Rough figures, taken from calculations and perturbed at random.

Going by approximate r2SCAN+rVV10 with HSE06 band edges, the p-type Schottky barrier height for tetragonal Sn(110)/rhombohedral GaGeTe(0001) (remark: this method failed a lab check: a barrier's change between two metals on one substrate) should be about 0.30 eV.
The value we adopt for the approximate r2SCAN+rVV10 with HSE06 band edges p-type Schottky barrier height of trigonal TiSe₂(0001)/rhombohedral NdAlO₃(0001) (remark: this method failed a lab check: a barrier's change between two metals on one substrate; 4f levels left out) is 2.16 eV.
Within the approximate r2SCAN+rVV10 with HSE06 band edges approximation, the p-type Schottky barrier height for hexagonal Co(101̄1)/cubic YNiSb(110) (remark: this method failed a lab check: a barrier's change between two metals on one substrate) takes the value about 0.5 eV.
In approximate r2SCAN+rVV10 with HSE06 band edges, the p-type Schottky barrier height associated with hexagonal PtSb(101̄0)/rhombohedral YOF(0001) (remark: this method failed a lab check: a barrier's change between two metals on one substrate) is 2.4 eV.
According to approximate r2SCAN+rVV10 with HSE06 band edges, the p-type Schottky barrier height for hexagonal NbAu₂(112̄0)/rhombohedral SnSb₂Te₄(0001) (remark: this method failed a lab check: a barrier's change between two metals on one substrate) equals about 0.33 eV.
